Estimated by a model fitted to DFT

## Fm-3m LaH<sub>2</sub>(111)/Pnma Fe<sub>3</sub>C(010) interface
ML-estimated r2SCAN+rVV10 results
interfacial work of separation: 1.93 J/m2

## Fd-3m ZrMo<sub>2</sub>(100)/Pnma CaTiO<sub>3</sub>(010) interface
ML-estimated r2SCAN+rVV10 results
remark: this method failed a lab check: work of separation
interfacial work of separation: 2.98 J/m2

## P4/mmm CoPt(101)/F-43m ZnSe(111)B interface
ML-estimated r2SCAN+rVV10 results
remark: this method failed a lab check: work of separation
interfacial work of separation: 1.31 J/m2

## Pm-3m Ca<sub>3</sub>SnO(110)/I4<sub>1</sub>/a CaWO<sub>4</sub>(112) interface
ML-estimated r2SCAN+rVV10 results
interfacial work of separation: 0.79 J/m2